Machine-learning estimates, not calculations

Task: estimate the estimated HSE06 result for the nearest-neighbour configuration of substitutional Sr on the Ga site and Cl on the Sb sublattice in zinc-blende GaSb (remark: shallow levels aren't counted).
Answer: thermodynamic 0/-1 level above the valence band 0.59 eV

Task: estimate the estimated HSE06 result for substitutional B on the C sublattice paired with a N atom at an interstitial site in 4H-SiC (remark: shallow levels aren't counted).
Answer: (-1/-2) level measured from the valence band maximum 2.86 eV

Q: What does ML-HSE06 give for substitutional Ag on the Ga sublattice paired with interstitial Cr in zinc-blende GaP (remark: shallow levels aren't counted)?
A: The +1/0 level, VBM-referenced is 0.1 eV.

Task: estimate the ML-estimated HSE06 result for the first-neighbour pair formed by the Ti-on-Be substitution and one S atom in place of a host O atom in wurtzite BeO (remark: shallow levels aren't counted).
Answer: transition level above valence band (+1/0) 5.34 eV

Task: estimate the surrogate HSE06 result for the Hf_Zr-Re_Zr pair in monoclinic ZrO2 [P21/c] (remark: shallow levels aren't counted).
Answer: ε(+2/+1) referenced to the valence band edge 2.77 eV

Task: estimate the ML-predicted HSE06 result for Si on the C site beside Cl at a C site in diamond (C) (remark: shallow levels aren't counted).
Answer: +2/+1 thermodynamic level (from VBM) 2.08 eV

Task: estimate the ML-predicted HSE06 result for Ta on the Hf sublattice in the first coordination shell of substitutional Re on the Hf site in monoclinic HfO2 [P21/c] (remark: shallow levels aren't counted).
Answer: ε(-2/-3) above the valence band maximum 5.52 eV

Task: estimate the ML-predicted HSE06 result for Cl on the O sublattice with Li at an interstitial site as its nearest neighbour in anatase TiO2 [I41/amd] (remark: shallow levels aren't counted).
Answer: ε(+8/+4) − E_V 0.71 eV

Q: What does ML-estimated HSE06 give for the first-neighbour pair formed by the N interstitial and a single Zn atom replacing Si in alpha-quartz SiO2 [P3221] (remark: shallow levels aren't counted)?
A: The E(+2/+1) − E_VBM is 0.46 eV.

Task: estimate the estimated HSE06 result for Ge substituting for Al paired with Nb at an Al site in corundum (Al2O3) (remark: shallow levels aren't counted).
Answer: transition level above valence band (+3/+2) 3.27 eV

Task: estimate the ML-HSE06 result for C on the N sublattice adjacent to Ba occupying one B site in bulk hexagonal BN (remark: shallow levels aren't counted).
Answer: (0/-1) level measured from the valence band maximum 3.28 eV

Q: What does estimated HSE06 give for Ba on the W site next to Cl in place of one Se atom in 2H-WSe2 [P63/mmc] (remark: shallow levels aren't counted)?
A: The ε(-1/-2) above the valence band maximum is 1.23 eV.

Task: estimate the ML-HSE06 result for Ti on the Mo site beside a B_Mo substitution in 2H-MoS2 [P63/mmc] (remark: shallow levels aren't counted).
Answer: energy of the -2/-3 transition above the valence band top 1.16 eV

Task: estimate the surrogate HSE06 result for the 1NN complex of Y occupying one Ga site with the Cd-on-Ga substitution in β-Ga2O3 (remark: shallow levels aren't counted).
Answer: (0/-1) level measured from the valence band maximum 0.95 eV

Task: estimate the ML-estimated HSE06 result for the 1NN complex of the C-on-Ge substitution with La occupying one Ge site in diamond-cubic Ge (remark: shallow levels aren't counted).
Answer: ε(0/-1) above the valence band maximum 0.2 eV

Q: What does ML-estimated HSE06 give for a complex of a chlorine atom occupying a silicon site and zinc at a silicon site in silicon (remark: shallow levels aren't counted)?
A: The transition level above valence band (+1/0) is 0.92 eV.